# Values estimated by a neural network for known or invented materials (not simulated directly)

formula & symmetry & system & theory & remark & (+/0) thermodynamic transition level above the valence band edge [eV] \\
\hline
SrO & P6$_{3}$/mmc & Li interstitial & ML-DFT-HSE06 & further charges may be stable & 4.6 \\
EuP6N12H4 & Cc, #9 & N on the P site & ML-DFT-HSE06 & further charges may be stable & 0.7 \\
TiSr$_{6}$O$_{8}$ & Fm-3m & antisite Ti on the Sr sublattice & ML-DD-RSH-CAM & further charges may be stable & 5.0 \\
LaBO$_{3}$ & P2$_{1}$/m & O vacancy defect & ML-DFT-HSE06 & further charges may be stable & 3.7 \\
kiddcreekite WSnCu$_{6}$S$_{8}$ & - & substitutional Sm on the Cu site & ML-DFT-HSE06 & further charges may be stable; 4f levels left out & 1.3 \\
CuSr$_{3}$O$_{4}$ & Pmn2$_{1}$ & interstitial Sr & ML-DD-RSH-CAM & further charges may be stable & 3.8 \\
RaSi$_{7}$P$_{10}$ & P1 & substitutional Ga on the Ra site & ML-r2SCAN+rVV10 with HSE06 band edges & further charges may be stable & 0.7 \\
γ-PbGe$_{4}$O$_{9}$ & - & O vacancy defect & ML-DD-RSH-CAM & further charges may be stable & 3.4 \\
LiSbN$_{2}$ & I4$_{1}$/amd & substitutional Fe on the Li site & ML-DFT-HSE06 & further charges may be stable & 2.1 \\
GaSr$_{2}$GeN & P2$_{1}$/m & substitutional La on the Sr site & ML-DFT-HSE06 & further charges may be stable & 0.5 \\
N$_{2}$O$_{5}$ & C2/m & H interstitial & ML-r2SCAN+rVV10 with HSE06 band edges & further charges may be stable & 2.0 \\
GaCuO$_{2}$ & R-3m & H interstitial & ML-r2SCAN with HSE06 band edges & further charges may be stable & 0.9 \\